{"formula": "SrBa(SO4)2", "sg": "R-3, rhombohedral", "case": "Ba–Sr antisite pair, charge: 0", "xc": "ML-r2SCAN", "energy to exchange two nearby atoms [eV]": 0.37}
{"formula": "a-(SiO2)0.622(La2O3)0.22(TiO2)0.159", "xc": "an ML model of a learned potential", "density [g/cm³]": 4.07}
{"formula": "a-(Al2O3)0.298(Y2O3)0.256(SiO2)0.347(Ta2O5)0.099", "xc": "an ML model of a learned potential", "density [g/cm³]": 4.31}
{"formula": "Pd3Sc2S6", "sg": "Im-3m, cubic", "xc": "ML-r2SCAN", "static dielectric constant": 18.5}
{"formula": "Ni2Ge3O8 (1 0 0)", "sg": "C2/m, monoclinic", "case": "from the bulk band edges", "xc": "ML-r2SCAN+U", "ionization energy [eV]": 5.93}
{"formula": "BaPtIrP", "sg": "Cmcm, orthorhombic", "xc": "ML-PBEsol", "bulk modulus [GPa]": 125}
{"formula": "Tl4Sb2Rh2Se7S7", "sg": "Imma, orthorhombic", "xc": "ML-r2SCAN", "electron effective mass [electron masses]": 0.31}
{"formula": "La3Ga9Br4N8 (1 1 0)", "sg": "P-1, triclinic", "xc": "ML-r2SCAN", "ionization energy [eV]": 4.47}
{"formula": "Al6Sn3Se8O4", "sg": "P-1, triclinic", "xc": "ML-r2SCAN", "hole mass [m_e]": 0.92}
{"formula": "In0.5Ga0.5As0.5625Sb0.4375/GaP0.125Sb0.875 heterojunction, coherently strained to (001)-oriented GaAs0.3125Sb0.6875", "xc": "ML-HSE06 + SOC", "remark": "this method failed a lab check", "electron barrier from the first layer into the second [eV]": 0.53}
{"formula": "LaRhNiGe2", "sg": "I-4m2, tetragonal", "xc": "ML-r2SCAN", "shear modulus [GPa]": 50}
{"formula": "CaCd7Co8F40", "sg": "P4/nbm, tetragonal", "xc": "ML-r2SCAN+U", "formation energy [eV per atom]": -2.41}
{"formula": "CaSn2O5", "sg": "C2/c, monoclinic", "xc": "ML-HSE06, on the structure from r2SCAN", "electronic permittivity in HSE06": 3.56}
{"formula": "CaZn2P2 (11-20)", "sg": "P-3m1, trigonal", "case": "from the bulk band edges", "xc": "ML-HSE06", "ionization energy [eV]": 4.40}
{"formula": "trigonal ZrTe2 (0001)/cubic LaP (100) stack", "xc": "ML-r2SCAN+rVV10 with HSE06 band edges", "remark": "this method failed a lab check", "electron barrier [eV]": 0.06}
{"formula": "Zr/3C-SiC (110)", "xc": "ML-r2SCAN", "interface energy [J/m²]": 0.51}